At the ML-r2SCAN level, Ca7MgSe8O32 in P-43m (remark: without LO-TO splitting) shows a top zone-centre optical mode of 929 cm⁻¹.